A fitted model's guesses for real and hypothetical materials (not first-principles results)

1. GaCoAsSO8 [No. 5], (010) surface: ML-r²SCAN surface energy 0.65 J m-2
2. 4H-SiC(000-1)–Ti2Cu3 interface: ML-r²SCAN γ_int 1.15 J m-2
3. double perovskite Ba2CaMoO6, (111) surface, from the bulk band edges: ML-r²SCAN valence band maximum below the vacuum level 3.30 eV
4. copper tantalum telluride (Cu3TaTe4) [No. 215], W incorporated on the Ta sublattice: ML-DD-RSH-CAM (remark: further charges may be stable) donor level (+1/0) above E_v 1.02 eV